melt-quenched amorphous As50Sb15S35 / ML-r2SCAN+D3 (remark: a learned potential made the glass) / per-atom formation energy 0.00 eV per atom
In0.0625Ga0.9375As/Al0.625Ga0.375Sb on GaAs(001) / ML-HSE06 + spin-orbit coupling (remark: this method failed a lab check) / VBO (first layer relative to the second layer) -0.86 eV